{"formula": "Ni3O(OH)4", "sg": "P-3m1", "xc": "ML-r²SCAN+U", "vibrational free energy (50 K) [meV/atom]": 147.6}
{"formula": "silver copper plutonium oxide (AgCuPu2O8)", "sg": "P-1", "xc": "ML-r²SCAN", "vibrational free energy (50 K) [meV/atom]": 56.5}
{"formula": "ZnNiF4", "sg": "R-3c", "xc": "ML-r²SCAN+U", "vibrational free energy (50 K) [meV/atom]": 51.1}
{"formula": "Ca2PbFe2O6", "sg": "I4/mmm", "xc": "ML-r²SCAN+U", "vibrational free energy (50 K) [meV/atom]": 53.8}
{"formula": "BaTaSbO6", "sg": "P312", "xc": "ML-r²SCAN", "vibrational free energy (50 K) [meV/atom]": 65.3}
{"formula": "indium thorium telluride (In2ThTe3)", "sg": "P2_1/m", "xc": "ML-r²SCAN+rVV10", "vibrational free energy (50 K) [meV/atom]": 12.7}
{"formula": "Cu2SiF6", "sg": "Pnnm", "xc": "ML-r²SCAN", "vibrational free energy (50 K) [meV/atom]": 58.2}
{"formula": "Sc2GeS", "sg": "R-3m", "xc": "ML-r²SCAN", "vibrational free energy (50 K) [meV/atom]": 37.5}
{"formula": "FeCo3B2S9", "sg": "R-3c", "xc": "ML-r²SCAN+U", "vibrational free energy (50 K) [meV/atom]": 60.8}
{"formula": "Ge3Se4", "sg": "P21/c", "xc": "ML-r²SCAN", "vibrational free energy (50 K) [meV/atom]": 24.2}
{"formula": "In5Ga5Bi4O3", "sg": "Pm", "xc": "ML-r²SCAN+rVV10", "vibrational free energy (50 K) [meV/atom]": 25.4}
{"formula": "actinium iridium bromide (AcIrBr6)", "sg": "P-31c", "xc": "ML-r²SCAN+U+rVV10", "vibrational free energy (50 K) [meV/atom]": 20.3}
{"formula": "zinc titanium oxide (ZnTiO3)", "sg": "R-3", "xc": "ML-r²SCAN", "vibrational free energy (50 K) [meV/atom]": 67.3}
{"formula": "CaCoIrRu2O9", "sg": "R3m", "xc": "ML-r²SCAN", "vibrational free energy (50 K) [meV/atom]": 68.5}
{"formula": "YIn(AsO4)2", "sg": "I-4m2", "xc": "ML-r²SCAN", "vibrational free energy (50 K) [meV/atom]": 72.9}
{"formula": "Cs9TlPt2Au5", "sg": "I-43m", "xc": "ML-r²SCAN", "vibrational free energy (50 K) [meV/atom]": 9.0}
{"formula": "Sb5H15XeF14", "sg": "P1", "xc": "ML-r²SCAN+rVV10", "vibrational free energy (50 K) [meV/atom]": 131.9}
{"formula": "BaPbP2O7", "sg": "Pnma", "xc": "ML-r²SCAN", "vibrational free energy (50 K) [meV/atom]": 82.0}
{"formula": "Ni2(OH)3Cl", "sg": "P2_1/m", "xc": "ML-r²SCAN+rVV10", "vibrational free energy (50 K) [meV/atom]": 144.3}
{"formula": "zirconium palladium gallium antimonide (Zr2Pd2GaSb)", "sg": "I-42d", "xc": "ML-r²SCAN", "vibrational free energy (50 K) [meV/atom]": 29.0}
{"formula": "cesium copper vanadium chloride (Cs2CuVCl6)", "sg": "C2/m", "xc": "ML-r²SCAN+U", "vibrational free energy (50 K) [meV/atom]": 23.8}
{"formula": "barium rhenium mercury fluoride (BaRe2HgF12)", "sg": "P2_12_12", "xc": "ML-r²SCAN+U", "vibrational free energy (50 K) [meV/atom]": 48.8}
{"formula": "lutetium zinc oxide (Lu2ZnO4)", "sg": "P-3m1", "xc": "ML-r²SCAN", "vibrational free energy (50 K) [meV/atom]": 57.1}
{"formula": "Zr(SO4)2", "sg": "R3", "xc": "ML-r²SCAN", "vibrational free energy (50 K) [meV/atom]": 95.6}
{"formula": "tin bismuth oxide (SnBi2O4)", "sg": "P2_1/c", "xc": "ML-r²SCAN", "vibrational free energy (50 K) [meV/atom]": 46.5}
{"formula": "intermetallic Au3Ga", "sg": "Pm-3m", "xc": "ML-r²SCAN", "vibrational free energy (50 K) [meV/atom]": 12.7}
{"formula": "neodymium palladium oxide (Nd2Pd2O5)", "sg": "P4_2/m", "xc": "ML-r²SCAN", "vibrational free energy (50 K) [meV/atom]": 57.9}
{"formula": "Cr7Ni3RuC5", "sg": "Pm-3m", "xc": "ML-r²SCAN", "vibrational free energy (50 K) [meV/atom]": 60.8}
{"formula": "osmium sulfide (Os4S5)", "sg": "R-3m", "xc": "ML-r²SCAN", "vibrational free energy (50 K) [meV/atom]": 47.5}
{"formula": "Mg3Co3(AsO4)4", "sg": "P2_1/c", "xc": "ML-r²SCAN+U", "vibrational free energy (50 K) [meV/atom]": 74.4}
{"formula": "Cs2Sr3I8", "sg": "C2/m", "xc": "ML-r²SCAN+rVV10", "vibrational free energy (50 K) [meV/atom]": 9.6}
{"formula": "strontium calcium uranium oxide (SrCa2UO6)", "sg": "R-3", "xc": "ML-r²SCAN", "vibrational free energy (50 K) [meV/atom]": 54.8}